Estimates for ideal, clean interfaces

| Crystal | Theory | Work of separation (WoS) [J/m2] |
|---|---|---|
| rhombohedral Ti5Al2C3(0001) deposited on D03 LaMg3(110) | estimated r2SCAN+rVV10 | 2.6 |
| matlockite-type BaHBr(001) deposited on orthorhombic PbO(100) | estimated r2SCAN+rVV10 | 0.2 |